# Properties predicted by machine learning for real and hypothetical materials

formula, space group, case, theory, remark, result
glassy Bi2O3/MgO-doped SnO2 (11.1 mol% Bi2O3 and 7.8 mol% MgO), -, -, ML-r²SCAN+rVV10, a learned potential made the glass, dens. 6.8 g/cm^3
SrZn2F6, P21212, at 300 K, ML-r2SCAN, -, lattice contribution to thermal conductivity in the isotopically pure limit 1.9 W/m·K
P3N5, C2/c, C on N's site, ML-HSE06, further charges may be stable, (1−/0) acceptor level above the valence band 1.5 eV
Sb dissolved in Ru at 750 K, -, -, ML-r2SCAN, -, Gibbs energy of GB segregation -0.8 eV
amorphous Al41N46Ga13 at 2.568 g/cm³, -, -, ML-r2SCAN, a learned potential made the glass, low-frequency dielectric constant 9
C20H12N2O2, P-1, -, ML-r²SCAN+rVV10, -, predicted band gap 1.9 eV
YHf3Zr2N6, C2/m, -, ML-r2SCAN, -, compression modulus 252 GPa
PbSe, Fm-3m, Y on Pb's site, ML-r²SCAN+rVV10 with HSE06 band edges, further charges may be stable, (0/1+) donor level above the valence band 0.7 eV
W (110)/CaZrO3 (001) (orthorhombic perovskite type), -, -, ML-r²SCAN+rVV10 with HSE06 band edges, -, Ec − EF at the interface 1.4 eV
Fr3Tl2H2SCl3, P-3m1, -, ML-r²SCAN+rVV10, -, mh* 1.4 m0
"glassy SiO2-PbO-ZrO2-HfO2 (32 mol% PbO, 15 mol% ZrO2 and 13 mol% HfO2, balance SiO2)", -, -, ML-r²SCAN+rVV10, a learned potential made the glass, dens. 5.8 g/cm^3
Cs6F24In7Sc3, R-3, -, ML-r²SCAN+rVV10, -, average electron effective mass 1.4 m0